| compound | symmetry | system | method | remark | result |
|---|---|---|---|---|---|
| amorphous As0.07Sb0.07Se0.86 | - | - | ML-r²SCAN+rVV10 | a learned potential made the glass | formation energy 0.04 eV atom⁻¹ |
| Pm-3m PrHg(110) on P212121 Ag2SiO3(001) | - | - | ML-r²SCAN+rVV10 with HSE06 band edges | this method failed a lab check; 4f levels left out | Schottky barrier to the conduction band 0.22 eV |
| cubic Cr12RuSn3 | Im-3m | - | ML-r²SCAN | - | shear modulus 76 GPa |
| Al3Hf/HfO2 interface | - | - | ML-r²SCAN | a learned potential made the glass | work per unit area to separate the interface without relaxation 2.07 J/m^2 |
| Al0.8125Ga0.1875As0.125P0.875/AlGaAs (Al fraction 0.9375) heterostructure, (001) orientation, at the in-plane lattice constant of GaAs | - | - | ML-HSE06 + spin-orbit coupling | this method failed a lab check | conduction band offset (Al0.9375Ga0.0625As relative to Al0.8125Ga0.1875As0.125P0.875) 0.34 eV |
| cubic Y3Ni6Cu2(321) | Im-3m | - | ML-RPBE | - | ΔE_OH* (RPBE) -1.86 eV |
| orthorhombic Mg2ZnO3 | Pbcn | - | ML-r²SCANh | without LO-TO splitting | maximum zone-center phonon frequency (no LO-TO splitting) 615 cm⁻¹ |
| amorphous Ti0.84Bi0.16O1.92 | - | - | ML-r²SCAN with HSE06's shift | a learned potential made the glass; this method failed a lab check | predicted Tauc band gap 3.78 eV |
| La0.5Y0.5ScO3/KTaO3 on SrTiO3(001) | - | - | an ML model of a dielectric-dependent hybrid + spin-orbit coupling | this method failed a lab check | conduction band offset (KTaO3 relative to La0.5Y0.5ScO3) -2.78 eV |
| tetragonal MgAl2SiN4 | I-42m | Li(Mg), optimal growth conditions for forming the defect | ML-r²SCAN with HSE06 band edges | further charges may be stable | defect formation enthalpy with the Fermi energy at midgap 1.15 eV |
| Ni5Zn2 | Cccm | Zn migration by the interstitial mechanism, path: the easiest | ML-r²SCAN on a learned potential's paths | - | activation energy for migration 0.41 eV |
| monoclinic KSnPS4 | P21/c | - | ML-r²SCAN | without LO-TO splitting | maximum zone-center phonon frequency (no LO-TO splitting) 571 cm⁻¹ |
| amorphous As22Ge6Si72 | - | - | an ML model of a learned potential | - | ρ 3.91 g/cc |
| CrTa2Te2Se4 | Pc | - | ML-r²SCAN | - | predicted band gap 0.00 eV |
| Hf21Ti2Si7O8 | Cmcm | - | ML-r²SCAN+rVV10 | - | unscreened plasma frequency 2.19 eV |
| hexagonal Y16In7NiSn22 | P-6 | - | ML-r²SCAN | - | enthalpy of formation -0.66 eV atom⁻¹ |
| Li2ZnSi | P-43m | Si vacancy | ML-r²SCAN with HSE06 band edges | further charges may be stable | (0/+1) defect level above the top of the valence band 0.19 eV |
| orthorhombic La3TaO7(001) with a body-centered cubic K(110) overlayer, lattice match 2 | - | - | ML-r²SCAN+rVV10 with HSE06 band edges | this method failed a lab check | Schottky barrier to the conduction band 0.65 eV |
| Lu3W/ZrO2 interface | - | - | ML-r²SCAN | a learned potential made the glass; this method failed a lab check | effective work function 3.56 eV |
| monoclinic Mn2Cr7Cu9O30 | P2/c | - | ML-r²SCAN+U | - | K0 186 GPa |
| triclinic KHfO(AsO4) | P-1 | Hf hopping between interstitial positions, ion charge: 2, path: the easiest | ML-r²SCAN on a learned potential's paths | - | activation energy for migration 1.56 eV |
| tetragonal W2Si3 | I4/mmm | - | ML-r²SCAN | - | unscreened plasma frequency 3.61 eV |
| orthorhombic Zr2TiNi4Ir2 | Immm | Vac(Ni)⁰, nickel-rich environment | ML-r²SCAN | - | E_form 1.61 eV |
| HfFe8Si4 | Immm | (105) surface | ML-r²SCAN | - | work function Φ 4.43 eV |
| orthorhombic Ag2Ti4O9 | Cccm | Vac(Ag) | ML-r²SCAN with HSE06 band edges | further charges may be stable | (−1/0) defect level above the top of the valence band 0.71 eV |
| monoclinic Na3(AsF6)Br2 | C2/m | - | ML-r²SCAN | - | hole mass 5.1 m_e |
| monoclinic Ni2Tl4O9 | C2/m | - | ML-r²SCAN+U | - | enthalpy of formation -0.82 eV atom⁻¹ |
| Co2GeS4 | I-42m | Cl on S's site, in the growth that favours it most | ML-r²SCAN+rVV10 with HSE06 band edges | further charges may be stable | defect formation enthalpy with the Fermi energy at midgap 1.19 eV |
| tetragonal Ni2PdZn4 | I4/mmm | - | ML-r²SCAN | - | predicted band gap 0.00 eV |
| orthorhombic CoIr2(101) | Immm | - | ML-r²SCAN+rVV10 | - | work function Φ 5.35 eV |
| amorphous Al83Zr17 oxide | - | - | ML-r²SCAN | a learned potential made the glass | static relative permittivity εr 11.0 |
| orthorhombic Ta4RuFe3 | Pmmm | - | ML-r²SCAN | - | unscreened plasma frequency 4.16 eV |